Machine-learning estimates, not calculations

## disilicon dinitride oxide (Si$_2$N$_2$O) (#36), complex formed by a Ni interstitial defect and a Fe atom occupying a Si lattice site ($\mathrm{Ni_{i}}$–$\mathrm{Fe_{Si}}$)
ML-estimated DFT-HSE06 results
remark: shallow levels aren't counted
transition level above valence band (0/-1): 3.23 eV

## diamond cubic elemental silicon, complex formed by a substitutional Sb atom and a substitutional Co atom ($\mathrm{Sb_{Si}}$–$\mathrm{Co_{Si}}$)
estimated DFT-HSE06 results
remark: shallow levels aren't counted
transition level above valence band (+1/0): 0.38 eV

## HfO2 (Pca21), N on O's site next to a vacancy of O
ML-estimated DFT-HSE06 results
remark: shallow levels aren't counted
transition level above valence band (+7/+5): 0.78 eV

## β-gallia (#12), complex formed by a Ti atom occupying a Ga lattice site and a Mo atom occupying a Ga lattice site ($\mathrm{Ti_{Ga}}$–$\mathrm{Mo_{Ga}}$)
ML-DFT-HSE06 results
remark: shallow levels aren't counted
transition level above valence band (+1/0): 3.53 eV